# ML estimates for materials that may not exist (not first-principles results)

As2SO6 in P21212; ML-r2SCAN meta-GGA; average linear thermal expansivity at T = 300 K 18.6 ppm/K
CaPd3Sb in Imma; ML-r2SCAN, quasi-harmonic to first order; r²SCAN orientation-averaged coefficient of linear thermal expansion at 300 K 14.3 ppm/K
Ni2TlY2 in Immm; ML-r2SCAN, quasi-harmonic to first order; r²SCAN orientation-averaged coefficient of linear thermal expansion at 300 K 13.3 ppm/K
BiGePd in Pca21; ML-r2SCAN, quasi-harmonic to first order; r²SCAN orientation-averaged coefficient of linear thermal expansion at 300 K 13.1 ppm/K